Estimated by a model fitted to DFT

ML-r2SCAN+rVV10 run on Ta₂GaC(0001)/LiC(011) interface (remark: this method failed a lab check: work of separation) finished: work of separation (WoS) = 2.55 J/m²
ML-r2SCAN+rVV10 run on Pm-3m SrHg(100) on Fd-3m Si(110) (remark: this method failed a lab check: work of separation) finished: work of separation (WoS) = 2.07 J/m²
ML-r2SCAN+rVV10 run on InGaN₂(010) [wurtzite (10-10)]/MgF₂(101) interface finished: work of separation (WoS) = 0.66 J/m²
ML-r2SCAN+rVV10 run on cubic GaN(110)/Ag₂SiS₃(001) interface finished: work of separation (WoS) = 0.67 J/m²